Machine-learning estimates, not calculations

Within ML-predicted r2SCAN+rVV10, the KBr(110)–Sn(100) interface (remark: this method failed a lab check: a work of adhesion's change between two substrates) is found to have an interfacial work of separation of 0.3 J/m^2. cubic SrTiO₃(100) on top of hexagonal CuScO₂(112̄0) was studied in ML-predicted r2SCAN+rVV10, where its interfacial work of separation equals 1.6 J/m^2. Fm-3m Cu(111) on Fm-3m Na2Te(111) was studied in ML-predicted r2SCAN+rVV10 (remark: this method failed a lab check: work of separation), where its interfacial work of separation equals 0.7 J/m^2. the NiSi₂(110)–RuAl(110) interface was studied in ML-predicted r2SCAN+rVV10 (remark: this method has passed no lab check, and failed one on pairs that react), where its interfacial work of separation equals 4.1 J/m^2. orthorhombic NiSb₂(010) on top of TiO₂(112) (I4₁/amd) was studied in ML-predicted r2SCAN+rVV10 (remark: this method failed a lab check: work of separation), where its interfacial work of separation equals 0.3 J/m^2. hexagonal ZrB₂(0001) on top of cubic MgCu₂(111) was studied in ML-predicted r2SCAN+rVV10, where its interfacial work of separation equals 3.8 J/m^2. trigonal Ni₂In₃(0001) on top of cubic Co₂MnSi(111) was studied in ML-predicted r2SCAN+rVV10, where its interfacial work of separation equals 3.2 J/m^2. Within ML-predicted r2SCAN+rVV10, the corundum-type Ga₂O₃(0001)–Cu(001) interface (remark: this method failed a lab check: a work of adhesion's change between two substrates) is found to have an interfacial work of separation of 1.4 J/m^2. Within ML-predicted r2SCAN+rVV10, C2/m TaSb2(10-1) on P213 RhSi(100) is found to have an interfacial work of separation of 1.3 J/m^2. Within ML-predicted r2SCAN+rVV10, R-3m RbTbSe2(0001) on P63/mmc MoS2(0001) is found to have an interfacial work of separation of 0.3 J/m^2. Within ML-predicted r2SCAN+rVV10, tetragonal CaGeN₂(110) on top of trigonal CaSb₂O₆(101̄2) is found to have an interfacial work of separation of 1.7 J/m^2. cubic Nb(110) on top of rhombohedral RbDyS₂(112̄0) was studied in ML-predicted r2SCAN+rVV10 (remark: this method failed a lab check: work of separation), where its interfacial work of separation equals 1.7 J/m^2. Fm-3m Co2FeAl(100) on P6/mmm TaB2(10-11) was studied in ML-predicted r2SCAN+rVV10, where its interfacial work of separation equals 4.4 J/m^2. orthorhombic Bi₂TeO₆(010) on top of trigonal BaMg₂As₂(0001) was studied in ML-predicted r2SCAN+rVV10, where its interfacial work of separation equals 1.7 J/m^2. Within ML-predicted r2SCAN+rVV10, hexagonal Dy(101̄1) on top of cubic BaF₂(111) (remark: this method failed a lab check: work of separation) is found to have an interfacial work of separation of 0.9 J/m^2. Within ML-predicted r2SCAN+rVV10, Fd-3m YNi2(110) on Immm V3B4(001) is found to have an interfacial work of separation of 4.4 J/m^2. hexagonal Be(101̄0) on top of monoclinic YTaO₄(111̄) was studied in ML-predicted r2SCAN+rVV10 (remark: this method failed a lab check: work of separation), where its interfacial work of separation equals 1.3 J/m^2. Within ML-predicted r2SCAN+rVV10, hexagonal VB₂(101̄2) on top of hexagonal InGaO₃(112̄0) (remark: this method failed a lab check: work of separation) is found to have an interfacial work of separation of 2.6 J/m^2. Within ML-predicted r2SCAN+rVV10, orthorhombic Ti₆Ge₅(011) on top of hexagonal Zn(101̄0) is found to have an interfacial work of separation of 2.6 J/m^2. Ni(001) on Si-ended Ti3SiC2(0001) (312 MAX structure) was studied in ML-predicted r2SCAN+rVV10 (remark: this method has passed no lab check, and failed one on pairs that react), where its interfacial work of separation equals 5.1 J/m^2. tetragonal Pd₄S(001) on top of cubic Cu₃VS₄(110) was studied in ML-predicted r2SCAN+rVV10 (remark: this method failed a lab check: work of separation), where its interfacial work of separation equals 1.9 J/m^2. tetragonal MoO₂(001) on top of cubic BAs(110) was studied in ML-predicted r2SCAN+rVV10 (remark: this method failed a lab check: work of separation), where its interfacial work of separation equals 1.5 J/m^2. cubic SrF₂(111) on top of rhombohedral ZnSnF₆(011̄2) was studied in ML-predicted r2SCAN+rVV10, where its interfacial work of separation equals 0.5 J/m^2. Within ML-predicted r2SCAN+rVV10, tetragonal BaNb₇O₉(001) on top of hexagonal Ta₂GaC(0001) is found to have an interfacial work of separation of 2 J/m^2. cubic Fe₄N(110) on top of orthorhombic YSi(111) was studied in ML-predicted r2SCAN+rVV10, where its interfacial work of separation equals 2.8 J/m^2. Within ML-predicted r2SCAN+rVV10, cubic Ir(110) on top of orthorhombic ZrGeTe₄(010) (remark: this method failed a lab check: work of separation) is found to have an interfacial work of separation of 2.3 J/m^2. Within ML-predicted r2SCAN+rVV10, I4/mmm Hf3Te2(001) on R-3c IrF3(01-12) (remark: this method failed a lab check: work of separation) is found to have an interfacial work of separation of 0.6 J/m^2. Within ML-predicted r2SCAN+rVV10, cubic Ni(100) on top of monoclinic NbSe₃(001) is found to have an interfacial work of separation of 2.4 J/m^2. Within ML-predicted r2SCAN+rVV10, Pmn21 TaIrTe4(001) on P4mm BaTiO3(100) (remark: this method failed a lab check: work of separation) is found to have an interfacial work of separation of 0.5 J/m^2. Within ML-predicted r2SCAN+rVV10, P-6m2 LiPd(10-11) on Fm-3m Au(111) is found to have an interfacial work of separation of 2.4 J/m^2. Within ML-predicted r2SCAN+rVV10, Pm-3m CuAu3(111) on P4/mmm SrNb4O6(001) is found to have an interfacial work of separation of 1.5 J/m^2. Fm-3m HoTe(100) on Fm-3m Ir2P(100) was studied in ML-predicted r2SCAN+rVV10, where its interfacial work of separation equals 3 J/m^2.